ML-r²SCAN+rVV10 gives amorphous Si17.1Sn12Al5.1O65.8 (remark: a learned potential made the glass) a density of 3.8 g/cm³. ML-DFT (r2SCAN) predicts that a (111)-oriented IrPt2Cu surface in P4/mmm, no. 123 has an E_surf of 1.8 J m-2. ML-DFT (r2SCAN) predicts that PtAgAuZn in P4mm, no. 99 has a plasma frequency of 7.4 eV. ML-DD-RSH-CAM gives Sn on Bi's site in AgBiSCl2 in Cmcm (remark: further charges may be stable) a donor level (+/0) above Ev of 0.5 eV. ML-r²SCAN+rVV10 predicts that a stack of two ZnAl2S4 monolayers (remark: this method failed a lab check) has an interlayer separation energy of 0.45 J m-2. ML-r²SCAN+rVV10 gives a stack of two AgBiP2S6 monolayers (remark: this method failed a lab check) an interlayer separation energy of 0.27 J m-2. ML-hybrid DFT (HSE06) gives a La_{i} center in La5Al3Ti3O18 in P-1, no. 2 (remark: further charges may be stable) a donor level (+/0) above Ev of 4.1 eV. ML-r²SCAN with hybrid band edges gives BaO in contact with ML WS2 (remark: a learned potential made the glass; this method failed a lab check) an electron barrier from WS2 into BaO of 2.4 eV. ML-r²SCAN+rVV10 with HSE06 band edges predicts that TiSe2/ML ZrSe2 (remark: this method failed a lab check) has a barrier height ΦBn of 0.5 eV. ML-r²SCAN+rVV10 gives P6/mmm YB2(10-11) on Fm-3m ScSe(100), fit 2 (remark: this method failed a lab check) a work of interfacial separation of 1.4 J m-2. ML-hybrid DFT (HSE06) predicts that BiAsTeGeO in R3m, no. 160 has an estimated band-gap energy of 0.4 eV. ML-r²SCAN+rVV10 with HSE06 band edges gives the Ce(001)–YVO4(110) interface a barrier height ΦBn of 0.3 eV. ML-DFT (r2SCAN) predicts that YHf5TaGaGe3 in I4/mmm, no. 139 has an estimated band-gap energy of 0.0 eV. ML-DFT (r2SCAN) predicts that K2BaCl3F in Cc, no. 9 has an estimated band-gap energy of 5.8 eV. ML-r²SCAN+rVV10 gives a (0001)-oriented SnTi(BO3)2 surface in R-3, no. 148 an ionization energy of 5.5 eV. ML-DFT (r2SCAN) gives a (100)-oriented Tb2MgSi2 surface in P4/mbm, no. 127 a WF of 3.8 eV. ML-DFT (r2SCAN) gives Sr3Al21In2Ag6Bi4 in R-3m, no. 166 a plasma frequency of 3.6 eV. ML-r²SCAN+U predicts that ZnNi6Te4O17 in I-4m2 has an electronic part of the relative permittivity (εel) of 4.6. ML-DFT (r2SCAN) predicts that Pt4NiZr5 in Amm2, no. 38 has a compression modulus of 170 GPa. ML-r²SCAN with HSE06 band edges gives NbN on Cd2SeTe(110) (remark: this method failed a lab check) a barrier height ΦBn of 0.0 eV. ML-r²SCAN with HSE06's shift predicts that amorphous Nb43Y39Pt18 oxide (remark: a learned potential made the glass; this method failed a lab check) has an estimated E_Tauc of 4.1 eV. ML-r²SCAN+rVV10 gives amorphous germanium-antimony-tellurium-sulfur (12 at.% Ge, 5 at.% Sb, 9 at.% Te and 74 at.% S) (remark: a learned potential made the glass) a Young's modulus of elasticity of 13 GPa. ML-r²SCAN+rVV10 predicts that the (001) surface of CuPAsSe in Pca21 has an E_surf of 0.3 J m-2. ML-DFT (r2SCAN) predicts that SrTi4N6 in Cmcm, no. 63 has a shear modulus of 134 GPa. ML-r²SCAN+rVV10 predicts that a stack of two Y2Se3 monolayers (remark: this method failed a lab check) has an interlayer separation energy of 0.27 J m-2. ML-DFT (r2SCAN) predicts that Li3Ca16AgSnPd9Rh2 in P-3m1, no. 164 has a shear modulus of 21 GPa. ML-DFT (r2SCAN) gives a (010)-oriented AgSn2Se3 surface in Immm, no. 71 a r2SCAN-calculated hydrogen adsorption energy ΔE_H of 0.3 eV. ML-r²SCAN+rVV10 predicts that Si2Sb3Te7 in P6_222, no. 180 has an electron effective mass m* of 0.4 mₑ. ML-DFT (r2SCAN) gives Rb6Be2PdF12 in I4/mcm, no. 140 an electron effective mass m* of 23 mₑ. ML-r²SCAN+rVV10 with HSE06 band edges gives monoclinic PbTi3O7(001)/cubic SrN2O6(111) a hole barrier from PbTi3O7 into SrN2O6 of 2.6 eV. ML-HSE06 + spin-orbit coupling predicts that the Al0.75In0.25N/Zn0.8125Cd0.1875O heterojunction on In0.1875Al0.8125N(10−10) (remark: this method failed a lab check) has an electron barrier from In0.25Al0.75N into Cd0.1875Zn0.8125O of -0.8 eV. ML-r²SCAN+U gives Cr2WO4Cl4 in I41/amd an estimated band-gap energy of 2.4 eV.